Calculated results with some random noise added

m-HfO2, one N atom in place of a host O atom in the first coordination shell of one N atom in place of a host O atom
functional: approximate HSE06
binding energy (Fermi level at the conduction band's bottom): -0.1 eV

4H-SiC, complex of a vanadium substitutional on silicon and a fluorine substitutional on carbon
functional: approximate HSE06
ε(0/+2) − Ev: 1.7 eV

diamond cubic Si, As_Si-Ni_i pair
functional: approximate HSE06
remark: As_Si–Ni_i(0) is lower with its parts further apart
charge-neutral pair binding energy: -0.01 eV

wurtzite GaN, C on Ga's site next to interstitial F
functional: approximate HSE06
remark: C_Ga–F_i(+2) can rearrange into a lower defect; C_Ga–F_i can rearrange into a lower defect; F_i can rearrange into a lower defect
fixed-charge binding energy (q = +2): 1.16 eV